Rough figures, taken from calculations and perturbed at random

compound & space group & system & theory & (0/-1) charge transition level below the CBM [eV] \\
\hline
α-Al2O3 & R-3c & N on O's site next to Zr on Al's site & approximate HSE06 & 1.1 \\